{"compound": "monoclinic Mn3Sr2O8", "space_group": "C2/m", "method": "ML-r2SCAN+U", "mean linear thermal expansion at 300 K [ppm/K]": 6.5}
{"compound": "monoclinic La3Se4", "space_group": "C2/m", "method": "ML-r2SCAN, quasi-harmonic to first order", "mean linear thermal expansion at 300 K by r2SCAN [10⁻⁶/K]": 11.4}
{"compound": "rhombohedral Ni2Ga9InY6", "space_group": "R-3m", "method": "ML-r2SCAN", "mean linear thermal expansion at 300 K [ppm/K]": 13.8}
{"compound": "RbSi", "space_group": "I41/acd", "method": "ML-r2SCAN, quasi-harmonic to first order", "mean linear thermal expansion at 300 K by r2SCAN [10⁻⁶/K]": 26.9}
{"compound": "triclinic Rh3Pd15Fe4Tl7Y7", "space_group": "P1", "method": "ML-r2SCAN, quasi-harmonic to first order", "mean linear thermal expansion at 300 K by r2SCAN [10⁻⁶/K]": 13.6}
{"compound": "monoclinic MgY2O4", "space_group": "P21/c", "method": "ML-r2SCAN, quasi-harmonic to first order", "mean linear thermal expansion at 300 K by r2SCAN [10⁻⁶/K]": 9.6}
{"compound": "hexagonal SrAs2O6", "space_group": "P63/mcm", "method": "ML-r2SCAN, quasi-harmonic to first order", "mean linear thermal expansion at 300 K by r2SCAN [10⁻⁶/K]": 5.6}
{"compound": "rhombohedral SnZnLa2O6", "space_group": "R-3", "method": "ML-r2SCAN, quasi-harmonic to first order", "mean linear thermal expansion at 300 K by r2SCAN [10⁻⁶/K]": 10.1}
{"compound": "orthorhombic AlPt2Ba", "space_group": "Cmcm", "method": "ML-r2SCAN, quasi-harmonic to first order", "mean linear thermal expansion at 300 K by r2SCAN [10⁻⁶/K]": 12.3}
{"compound": "tetragonal YbOF", "space_group": "P4/nmm", "method": "ML-r2SCAN", "mean linear thermal expansion at 300 K [ppm/K]": 11.2}
{"compound": "hexagonal Pd5Th", "space_group": "P6/mmm", "method": "ML-r2SCAN, quasi-harmonic to first order", "mean linear thermal expansion at 300 K by r2SCAN [10⁻⁶/K]": 11.4}
{"compound": "Ti3AlN", "space_group": "Cmcm", "method": "ML-r2SCAN", "mean linear thermal expansion at 300 K [ppm/K]": 7.1}
{"compound": "Nb3Sn", "space_group": "Pm-3n", "method": "ML-r2SCAN", "mean linear thermal expansion at 300 K [ppm/K]": 7.7}
{"compound": "hexagonal trisilicon tetranitride", "space_group": "P63/m", "method": "ML-r2SCAN", "mean linear thermal expansion at 300 K [ppm/K]": 0.8}
{"compound": "cubic ZnSr6O8", "space_group": "Fm-3m", "method": "ML-r2SCAN", "mean linear thermal expansion at 300 K [ppm/K]": 13.0}
{"compound": "cubic Zn8Ac4Ca3Sr", "space_group": "Fm-3m", "method": "ML-r2SCAN", "mean linear thermal expansion at 300 K [ppm/K]": 18.0}
{"compound": "orthorhombic barium monosilicide", "space_group": "Cmcm", "method": "ML-r2SCAN, quasi-harmonic to first order", "mean linear thermal expansion at 300 K by r2SCAN [10⁻⁶/K]": 14.6}
{"compound": "triclinic Nb6Ba4O19", "space_group": "P-1", "method": "ML-r2SCAN, quasi-harmonic to first order", "mean linear thermal expansion at 300 K by r2SCAN [10⁻⁶/K]": 9.5}
{"compound": "trigonal RhKTeO6", "space_group": "P312", "method": "ML-r2SCAN, quasi-harmonic to first order", "mean linear thermal expansion at 300 K by r2SCAN [10⁻⁶/K]": 10.7}
{"compound": "monoclinic Mn6Gd2Si5B5", "space_group": "Pm", "method": "ML-r2SCAN, quasi-harmonic to first order", "mean linear thermal expansion at 300 K by r2SCAN [10⁻⁶/K]": 8.8}
{"compound": "cubic Ga8As7P", "space_group": "F-43m", "method": "ML-r2SCAN+rVV10", "mean linear thermal expansion at 300 K [ppm/K]": 6.1}
{"compound": "cubic CaNaP", "space_group": "F-43m", "method": "ML-r2SCAN, quasi-harmonic to first order", "mean linear thermal expansion at 300 K by r2SCAN [10⁻⁶/K]": 15.9}
{"compound": "rhombohedral Y8C3As2", "space_group": "R-3c", "method": "ML-r2SCAN", "mean linear thermal expansion at 300 K [ppm/K]": 9.0}
{"compound": "cubic CdRh3B", "space_group": "Pm-3m", "method": "ML-r2SCAN, quasi-harmonic to first order", "mean linear thermal expansion at 300 K by r2SCAN [10⁻⁶/K]": 9.6}